# Output of a DFT surrogate

## orthorhombic ScAlV in Pnma, (001) facet
ML-r2SCAN meta-GGA results
surface energy: 1.67 J/m²